Predictions of a model fitted to DFT for materials that may not exist

ML-r²SCAN+rVV10 with HSE06 band edges gives monolayer MoSSe (Se side down) on Al(111) (remark: this method failed a lab check) an electron barrier of 0.68 eV.